ML-DFT-r2SCAN gives InScAg₂Te₄ in I4̄ a maximum k_t² of 0.18 %.
ML-DFT-r2SCAN gives LiNi₄Mn₃ in R3̄m a density of states at the Fermi level of 0.391 per eV per atom.
ML-DFT-r2SCAN predicts that SnY₂S₄ in R3̄m (at 300 K) has a constant-volume heat capacity of 1.53 MJ/(m³ K).
ML-DFT-r2SCAN predicts that ordered Hg₀.₅Mg₀.₅O in R3̄m has an effective mass of the hole polaron of 2.83 m_e.
ML-DFT-r2SCAN predicts that Ga₂Nb₂Gd in I4/mmm has a wavelength at the reflectance minimum of 635 nm.
ML-DFT-r2SCAN gives wurtz-stannite HgCu₂SiSe₄ (at 300 K) a percentage contribution of tunneling to thermal conductivity of 9.4.
ML-DFT-r2SCAN gives Ti₆VSi₆Os₃Ru in I4/mmm a Fermi velocity v_F (rms) of 2.69 ×10⁵ m/s.
ML-DFT-r2SCAN predicts that Rh₄La₂SnNaO₁₂ in Pm has an E_coh of 5.28 eV per atom.
ML-DFT-r2SCAN predicts that NbIn₂MgO₆ in P2₁/c has a minimum unscreened plasma frequency of 1.09 eV.
ML-DFT-r2SCAN gives YMnAlPtC6N8 in P-1 a spacing of the two lowest conduction bands in the spin channel of the CBM of 0.15 eV.
ML-DFT-r2SCAN predicts that TiGa₂MgO₆ in R3 has an electron effective mass along c of 6.8 m_e.
ML-r2SCAN shifted to the HSE06 gap gives Sn₄Au₄Th₃ in I4̄2m a direct absorption edge (α = 10 μm⁻¹) of 1.17 eV.
ML-r2SCAN with HSE06 band edges gives O on the N site in Zr₅Ca₂Ba₃P₄N₆ in P2₁/m (remark: further charges may be stable) a charge-state transition level (1+/0) under the CBM of 0.02 eV.
ML-r2SCAN+rVV10 gives non-crystalline hafnium aluminum oxynitride (Hf₀.₆Al₀.₄O₁.₂₆₅N₀.₃₅₇) (remark: a learned potential made the glass) a mean number of nearest neighbours around a cation of 5.47.
ML-DFT-r2SCAN gives Mg2IrGe2 in C2/c a reflectance at 650 nm of 46.4 %.
ML-DFT-r2SCAN predicts that MgZr₂C in P6₃/mmc has a best-axis ρλ of 14.4 ×10⁻¹⁶ Ω m².
ML-DFT-r2SCAN gives Mo₄W₃Ta in Immm a product of electrical resistivity ρ and carrier mean free path λ of 9.1 ×10⁻¹⁶ Ω m².
ML-DFT-r2SCAN gives Ni₆CoMo₂ in C2/m an optical absorption per unit volume of a small spherical particle in water between 400 and 700 nm of 7.65 μm²/μm³.
ML-DFT-r2SCAN gives Ca₃Zr₂ in Cmcm a bare intraband plasma frequency ħω_p of 1.98 eV.
ML-r2SCAN+U gives PWO₄ in P1̄ an estimated volumetric deformation potential of the energy gap of -0.37 eV.
ML-DFT-r2SCAN predicts that Sn₄Mn₄Ce₃ in Immm has a Fermi-level spin polarization magnitude of 1.1 %.
ML-DFT-r2SCAN gives Ga₃RuCa in Pm3̄m an optical absorption per unit volume of a small spherical particle in water between 400 and 700 nm of 12.1 μm²/μm³.
ML-r2SCAN+U and HSE06 predicts that CrLi₃Br₆ in Cm has a strongest IR peak position of 240 1/cm.
ML-r2SCAN + spin-orbit coupling predicts that Ca2ZnMoO6 in R3 has a CB spin-splitting coefficient α of 0.1041 eV Å.